Surrogate-model predictions

## ZnS (110) [F-43m]/MgCl2 (0001) [P-3m1]
ML-predicted r2SCAN+rVV10 results
work of interfacial separation: 0.16 J m⁻²

## NdTe (100) [Fm-3m]/InSb (110) [F-43m]
ML-predicted r2SCAN+rVV10 results
remark: this method failed a lab check: work of separation
work of interfacial separation: 0.85 J m⁻²